# Output of a DFT surrogate for materials that may not exist

## junction between BaSn0.5Ge0.5O3 and NaTa0.5Sb0.5O3, (001) orientation, at the in-plane lattice constant of SrHfO3
an ML model of a dielectric-dependent hybrid with spin–orbit coupling results
remark: this method failed a lab check
valence band offset Ev(BaSn0.5Ge0.5O3) − Ev(NaTa0.5Sb0.5O3): 0.30 eV

## Cc Cu2SnS3(010) grown on Fd-3m Ge(100)
ML-r2SCAN+rVV10 with HSE06 band edges results
valence band offset Ev(Cu2SnS3) − Ev(Ge): -0.49 eV

## cadmium(II) telluride (P6_3mc), Nd_Cd center
ML-r2SCAN+rVV10 with HSE06 band edges results
remark: further charges may be stable; 4f levels left out
trap level Et − Ev (0/+): 1.60 eV

## ZrSbO3Cl (C2/m)
ML-r2SCANh results
static relative permittivity: 21.4

## amorphous Fe0.77Si0.13B0.1
ML-DFT-r2SCAN results
remark: a learned potential made the glass
material density: 7.06 g/cm³

## (10-10)-oriented BeMo2N4H2 surface (P6_3mc)
ML-r2SCAN+rVV10 results
ionization energy: 4.14 eV

## NaSmS2 (R-3m), Zr_Sm center
ML-DD-RSH-CAM results
remark: further charges may be stable; 4f levels left out
trap level Et − Ev (0/+): 3.08 eV

## ordered Hf0.5Ti0.5O2 (P-1), Nb_Hf center
ML-DFT-HSE06 results
remark: further charges may be stable
trap level Et − Ev (-/0): 4.23 eV